Compound; Symmetry; Case; Theory; Result
Sr₄SnSe₅; I4₁/a; -; ML-DFT-r2SCAN; direction-averaged phonon thermal conductivity of the isotopically pure crystal at 300 K from the Boltzmann transport equation with r2SCAN 2.42 W/m·K
Hg2Mg2ZnTe5; Pca21; temperature: 300; ML-r2SCAN+rVV10; direction-averaged phonon thermal conductivity of the isotopically pure crystal at 300 K from the Boltzmann transport equation with r2SCAN 0.78 W/m·K
Mg₃BeZn₂Te₂S₄; Pc; 300 K; ML-r2SCAN+rVV10; κL (isotopically pure) 8.9 W/m·K
Ba₇RaSc₄Al₄O₂₀; Immm; 300 K; ML-DFT-r2SCAN; κL (isotopically pure) 2.42 W/m·K
huntite-type thulium aluminium borate; -; 300 K; ML-DFT-r2SCAN; κL (isotopically pure) 9.7 W/m·K
NaTlI₂; R3̄m; 300 K; ML-r2SCAN+rVV10; κL (isotopically pure) 0.58 W/m·K
Gd₅O₄(SeO₃)₂Br₃; C2/m; 300 K; ML-DFT-r2SCAN; κL (isotopically pure) 0.99 W/m·K
In2SiAg2SnS8; Imma; at 300 K; ML-DFT-r2SCAN; κL (isotopically pure) 1.56 W/m·K
LuSn₃B₃C₆; P4̄2m; 300 K; ML-DFT-r2SCAN; κL (isotopically pure) 26.0 W/m·K
Mg₂MnGeS₄; R3̄m; 300 K; ML-r2SCAN+rVV10; κL (isotopically pure) 2.66 W/m·K
GaGeON; Pca21; at 300 K; ML-r2SCAN+rVV10; κL (isotopically pure) 46 W/m·K
Ag₂Sc₂TiS₆; P3̄1m; 300 K; ML-DFT-r2SCAN; κL (isotopically pure) 1.04 W/m·K
Mg₂CdSeS₂; Cmc2₁; -; ML-DFT-r2SCAN; direction-averaged phonon thermal conductivity of the isotopically pure crystal at 300 K from the Boltzmann transport equation with r2SCAN 7.0 W/m·K
NaSi (sodium monosilicide); P2₁2₁2₁; 300 K; ML-DFT-r2SCAN; κL (isotopically pure) 0.74 W/m·K
BeZnP₄; P4₁; -; ML-r2SCAN+rVV10; direction-averaged phonon thermal conductivity of the isotopically pure crystal at 300 K from the Boltzmann transport equation with r2SCAN 26.3 W/m·K
ordered AgGa₀.₅Al₀.₅O₂; P3̄m1; -; ML-DFT-r2SCAN; direction-averaged phonon thermal conductivity of the isotopically pure crystal at 300 K from the Boltzmann transport equation with r2SCAN 29.4 W/m·K
Sr₂(AsO₄)Cl; Pbcm; 300 K; ML-DFT-r2SCAN; κL (isotopically pure) 1.90 W/m·K
CrOBr; Pmmn; at 300 K; ML-r2SCAN+U+rVV10; κL (isotopically pure) 22.3 W/m·K
MgReN₂; Pbca; 300 K; ML-DFT-r2SCAN; κL (isotopically pure) 27.6 W/m·K
BaSiMoO6; P-31c; at 300 K; ML-DFT-r2SCAN; κL (isotopically pure) 3.12 W/m·K
ordered LaSc₇Te₁.₅S₁₀.₅; Cmce; 300 K; ML-DFT-r2SCAN; κL (isotopically pure) 1.93 W/m·K
CuGaPbSe₄; I4̄; -; ML-DFT-r2SCAN; direction-averaged phonon thermal conductivity of the isotopically pure crystal at 300 K from the Boltzmann transport equation with r2SCAN 3.05 W/m·K
CuGeSbS4; P-6m2; at 300 K; ML-DFT-r2SCAN; κL (isotopically pure) 2.89 W/m·K
Nd2MnO4; Pna21; temperature: 300; ML-DFT-r2SCAN; direction-averaged phonon thermal conductivity of the isotopically pure crystal at 300 K from the Boltzmann transport equation with r2SCAN 2.27 W/m·K
Y₉Sc₂B₃S₂₁; R3; temperature: 300; ML-DFT-r2SCAN; direction-averaged phonon thermal conductivity of the isotopically pure crystal at 300 K from the Boltzmann transport equation with r2SCAN 1.25 W/m·K
KLiSe₂O₇; P1̄; 300 K; ML-DFT-r2SCAN; κL (isotopically pure) 0.80 W/m·K
Hg(HSeO3)2·H2O; P-1; at 300 K; ML-DFT-r2SCAN; κL (isotopically pure) 1.09 W/m·K
FeSnF₄; P1̄; 300 K; ML-r2SCAN+U; κL (isotopically pure) 1.45 W/m·K
AcInN2; Pbam; at 300 K; ML-DFT-r2SCAN; κL (isotopically pure) 4.4 W/m·K
CsTh2Sb3; P21/m; temperature: 300; ML-r2SCAN+rVV10; direction-averaged phonon thermal conductivity of the isotopically pure crystal at 300 K from the Boltzmann transport equation with r2SCAN 1.62 W/m·K
NO(PO₄); P1̄; 300 K; ML-DFT-r2SCAN; κL (isotopically pure) 3.7 W/m·K
Cs₃BiRhF₉; P1; 300 K; ML-r2SCAN+U; κL (isotopically pure) 0.54 W/m·K